Machine-learning estimates, not calculations

- rhombohedral arsenic(0001)/monoclinic zirconium triselenide (001) junction: estimated r2SCAN+rVV10 (remark: this method failed a lab check: work of separation) work of separation 0.27 J/m²
- Fm-3m Al(111) on R-3m KLaO2(10-14): estimated r2SCAN+rVV10 (remark: this method failed a lab check: work of separation) work of separation 0.87 J/m²
- hexagonal Hf<sub>3</sub>Al<sub>3</sub>C<sub>5</sub>(0001)/orthorhombic Ba<sub>3</sub>P<sub>4</sub>(100) junction: estimated r2SCAN+rVV10 (remark: this method failed a lab check: work of separation) work of separation 1.62 J/m²
- cubic potassium bromide (100)/orthorhombic cadmium diphosphide (100) junction: estimated r2SCAN+rVV10 work of separation 0.32 J/m²
- cubic LaZn(110)/tetragonal Zr<sub>3</sub>Si(100) junction: estimated r2SCAN+rVV10 work of separation 2.53 J/m²
- cubic ZrW<sub>2</sub>(110)/tetragonal titanium hydride (101) junction: estimated r2SCAN+rVV10 work of separation 3.18 J/m²
- cubic ZrRh<sub>3</sub>(111)/cubic actinium dihydride (111) junction: estimated r2SCAN+rVV10 work of separation 2.58 J/m²
- cubic VRh<sub>3</sub>(100)/cubic ThGe(100) junction: estimated r2SCAN+rVV10 work of separation 3.64 J/m²
- Fd-3m LaMg2(111) on Pm-3m Sc3InN(111): estimated r2SCAN+rVV10 work of separation 2.3 J/m²
- I4/mcm Mo5Si3(110) on Cmcm CrB(111): estimated r2SCAN+rVV10 work of separation 4.71 J/m²
- P63/mmc Hf(0001) on P4/mmm TiAl(001): estimated r2SCAN+rVV10 work of separation 4.34 J/m²
- cubic lanthanum antimonide (100)/rhombohedral BiAlO<sub>3</sub>(11-20) junction: estimated r2SCAN+rVV10 (remark: this method failed a lab check: work of separation) work of separation 1.44 J/m²
- cubic vanadium nitride (100)/monoclinic bismuth diselenide (100) junction: estimated r2SCAN+rVV10 (remark: this method failed a lab check: work of separation) work of separation 0.97 J/m²
- P4/mmm CoPt(001) on Pnma Cs2S(101): estimated r2SCAN+rVV10 (remark: this method failed a lab check: work of separation) work of separation 0.57 J/m²
- tetragonal tantalum dioxide (100)/cubic scandium arsenide (100) junction: estimated r2SCAN+rVV10 work of separation 1.27 J/m²
- vanadium(110) bonded to iridium oxide (110): estimated r2SCAN+rVV10 (remark: this method has passed no lab check, and failed one on pairs that react) work of separation 5.59 J/m²
- tetragonal niobium arsenide (101)/rhombohedral trinickel diselenide (01-12) junction: estimated r2SCAN+rVV10 work of separation 2.38 J/m²
- cubic barium zirconate (110)/cubic calcium sulfide (100) junction: estimated r2SCAN+rVV10 work of separation 0.78 J/m²
- tetragonal Pt<sub>3</sub>Ge(112)/orthorhombic cesium lead bromide (010) junction: estimated r2SCAN+rVV10 (remark: this method failed a lab check: work of separation) work of separation 0.78 J/m²
- I4/mcm CuAl2(101) on Fm-3m La(110): estimated r2SCAN+rVV10 work of separation 2.51 J/m²
- P-6m2 MoP(10-11) on Pna21 ZnGeN2(100): estimated r2SCAN+rVV10 (remark: this method failed a lab check: work of separation) work of separation 2.57 J/m²
- Fm-3m Ag(111) on Cmcm Ta3N5(001): estimated r2SCAN+rVV10 (remark: this method failed a lab check: work of separation) work of separation 1.22 J/m²
- P63mc ZnO(11-20) on R-3m Al4C3(0001): estimated r2SCAN+rVV10 work of separation 1.58 J/m²
- tetragonal NbRu(110)/orthorhombic YGe(111) junction: estimated r2SCAN+rVV10 work of separation 3.07 J/m²
- cubic titanium carbide (100)/cubic lanthanum tristannide (100) junction: estimated r2SCAN+rVV10 work of separation 1.59 J/m²
- orthorhombic AuSn<sub>4</sub>(110)/tetragonal palladium sulfide (100) junction: estimated r2SCAN+rVV10 (remark: this method failed a lab check: work of separation) work of separation 1.67 J/m²
- tetragonal zirconium silicon sulfide (001)/cubic beryllium sulfide (100) junction: estimated r2SCAN+rVV10 (remark: this method failed a lab check: work of separation) work of separation 0.75 J/m²
- P63/mmc WB2(10-12) on Im-3m Li(110): estimated r2SCAN+rVV10 work of separation 2.8 J/m²
- rhombohedral CaMgC<sub>2</sub>O<sub>6</sub>(10-11)/trigonal lead metaantimonate (11-20) junction: estimated r2SCAN+rVV10 work of separation 0.79 J/m²
- cubic vanadium(110)/trigonal hafnium ditelluride (0001) junction: estimated r2SCAN+rVV10 work of separation 1.53 J/m²
- tetragonal Mo<sub>3</sub>B<sub>2</sub>(100)/hexagonal niobium nitride (10-11) junction: estimated r2SCAN+rVV10 work of separation 4.29 J/m²
- tetragonal tantalum dioxide (100)/rhombohedral Pd<sub>20</sub>Te<sub>7</sub>(11-20) junction: estimated r2SCAN+rVV10 work of separation 0.73 J/m²